Machine-learning estimates, not calculations

| Compound | Theory | Work of separation [J m-2] |
|---|---|---|
| orthorhombic CaTi₂O₄(021)/tetragonal Ti₂N(210) interface | ML-estimated r2SCAN+rVV10 | 3.77 |